# Values estimated by a neural network for possibly hypothetical materials (not simulated directly)

With ML-r²SCAN with HSE06 band edges, we obtain for a VIr3/SiGe(100) stack (remark: this method failed a lab check) an electron Schottky barrier of 0.8 eV.
Calculations on the niobium–titanium anti-site defect pair in TiNbN [#129] (charge: 0) with ML-r²SCAN yield a formation energy of a close antisite pair of 0.8 eV.
With an ML model of a dielectric-dependent hybrid + spin-orbit coupling, we obtain for the YGa0.25Lu0.75O3–Sr0.5Ca0.5Sn0.75Ge0.25O3 heterointerface, (001) orientation, at the in-plane lattice constant of SrTiO3 (remark: this method failed a lab check) an E_v(YGa0.25Lu0.75O3) - E_v(Sr0.5Ca0.5Sn0.75Ge0.25O3) of 1.2 eV.
With ML-r²SCAN+rVV10, we obtain for Li3PO4(110) covered by K(110) (remark: this method failed a lab check) a work of interfacial separation per unit area of 0.2 J/m².